Estimates, from a fitted model

Columns: ML-estimated melting point [kelvin]; ML-estimated heat of formation [eV per atom]; ML-estimated Debye temperature [K]; ML-estimated thermal conductivity [W/(cm K)]; ML-estimated volume per atom [Å^3]
Al2Cu3S2, 1100, -0.54, 319, 0.236, 15.74
barium zinc silver arsenide (BaZn9AgAs7), 1400, -0.40, 270, 0.0136, 20.7
Ca5O2, 1400, -1.83, 317, 0.53, 27.4
YbMn2, 1300, -0.10, 260, 0.0428, 18.07
TiAg3 intermetallic, 1300, -0.01, 260, 0.478, 16.91
PRh, 1500, -0.71, 415, 0.154, 13.83
PrCs3SiBr10, 870, -1.85, 120, 0.00293, 36.8
Ba3Al5HfPt2, 1400, -0.70, 221, 0.056, 24.2
LaGe20Mn2, 900, -0.10, 316, 0.082, 19.15
In0.973Te0.95Se0.05, 940, -0.40, 166, 0.0079, 30.7
beryllium ruthenium iodide (Be3RuI9), 720, -0.56, 127, 0.0148, 33.9
rubidium erbium fluoride (Rb3ErF6), 1200, -3.54, 229, 0.0145, 20.5
CoPtAl, 1500, -0.63, 311, 0.158, 13.14
potassium copper mercury oxide (K3Cu7HgO6), 1100, -0.92, 211, 0.0108, 16.88
terbium thallium oxide (TbTl3O6), 1600, -1.59, 282, 0.0269, 14.21
orthorhombic lutetium palladium boride (LuPdB2) (Amm2), 1900, -0.71, 405, 0.211, 12.28
Cu4Ir intermetallic, 1300, 0.03, 310, 0.499, 12.33
ISe, 390, 0.02, 116, 0.0096, 35.6
SeI4, 380, 0.03, 103, 0.0062, 40.2
niobium silicide (Nb2Si17), 1400, -0.16, 588, 0.195, 16.15
AsPbS3, 830, -0.30, 188, 0.0078, 23.8
tetragonal Sn2Cu intermetallic (I4/mmm), 660, -0.04, 222, 0.470, 21.2
Rb2TeSeAsI7, 570, -0.63, 111, 0.00293, 40.9
DyCd intermetallic, 1400, -0.40, 212, 0.183, 25.6